formula	functional	remark	mass density [g/cm^3]
amorphous Sb15Mg8Se32S45	ML-r2SCAN+rVV10	a learned potential made the glass	3.67
amorphous Sb12Ge6Te82	ML-r2SCAN+rVV10	a learned potential made the glass	5.75
amorphous iron-titanium-antimony-selenium (14 at.% Fe, 12 at.% Ti, 17 at.% Sb and 57 at.% Se)	ML-r2SCAN+rVV10	a learned potential made the glass	5.05
a-Al16.6Nb12.9Si4.4O66	ML-r2SCAN+rVV10	a learned potential made the glass	3.69
amorphous Cr32Si15Se53	ML-r2SCAN+rVV10	a learned potential made the glass	4.33
a-Hf20.8Al14.6Y6.2O29.2N29.2	ML-r2SCAN+rVV10	a learned potential made the glass	7.23
tungsten-iridium-cobalt metallic glass (62 at.% W, 27 at.% Ir and 11 at.% Co)	ML-r2SCAN	a learned potential made the glass	16.65
a-Nb15.3Al11.5Ta5.1O68.2	ML-r2SCAN+rVV10	a learned potential made the glass	4.64
amorphous Zr46Ti23Ta16Mg15	ML-r2SCAN	a learned potential made the glass	6.82
a-Nb17.1Si11.3Zr2.1O69.5	ML-r2SCAN+rVV10	a learned potential made the glass	3.51
amorphous Ta74Zr13Nb13 oxide	ML-r2SCAN+rVV10	a learned potential made the glass	6.87
amorphous Co94Sc6	ML-r2SCAN	a learned potential made the glass	8.36
zinc-titanium metallic glass (56 at.% Zn and 44 at.% Ti)	ML-r2SCAN	a learned potential made the glass	6.17
amorphous silicon-tellurium-selenium (20 at.% Si, 41 at.% Te and 39 at.% Se)	ML-r2SCAN+rVV10	a learned potential made the glass	4.35
a-Sr22.9Ca17.3Si6.5O53.3	ML-r2SCAN+rVV10	a learned potential made the glass	3.76
amorphous Ge25Cu28Sb16As31	ML-r2SCAN+rVV10	a learned potential made the glass	5.90
a-Al18Zr10.9Ta6.3O64.7	ML-r2SCAN+rVV10	a learned potential made the glass	5.14
amorphous 44.1In2O3·29.7Ga2O3·19.8SiO2·6.3Al2O3	ML-r2SCAN+rVV10	a learned potential made the glass	5.62
a-ITZO (In:Zn:Sn = 50:47:3)	ML-r2SCAN+rVV10	a learned potential made the glass	6.39
a-Al25.1B10.7Mg5.3O58.9	ML-r2SCAN+rVV10	a learned potential made the glass	2.83
amorphous Al43Lu25Ge17Sn15 oxide	ML-r2SCAN+rVV10	a learned potential made the glass	5.69
a-Ta15.2Bi8.7Nb7.1O68.9	ML-r2SCAN+rVV10	a learned potential made the glass	7.16
a-Hf15.7Nb15.1O69.2	ML-r2SCAN+rVV10	a learned potential made the glass	6.69
a-Si16.4P11.3La4.5O67.8	ML-r2SCAN+rVV10	a learned potential made the glass	2.91
a-Te28Al16.4O5.6N50	ML-r2SCAN+rVV10	a learned potential made the glass	4.72
amorphous As45Ga8Ge12Se35	ML-r2SCAN+rVV10	a learned potential made the glass	4.67
molybdenum-tungsten-iron metallic glass (75 at.% Mo, 15 at.% W and 10 at.% Fe)	ML-r2SCAN	a learned potential made the glass	11.20
amorphous Sb31Se64Te5	ML-r2SCAN+rVV10	a learned potential made the glass	5.17
a-Al28.4La11.6O60	ML-r2SCAN+rVV10	a learned potential made the glass	4.28
a-Zr23La12.4O64.6	ML-r2SCAN+rVV10	a learned potential made the glass	5.77
amorphous germanium-antimony-tellurium-selenium (24 at.% Ge, 24 at.% Sb, 24 at.% Te and 28 at.% Se)	ML-r2SCAN+rVV10	a learned potential made the glass	5.35
amorphous Si72Mo16Al12 oxide	ML-r2SCAN+rVV10	a learned potential made the glass	2.70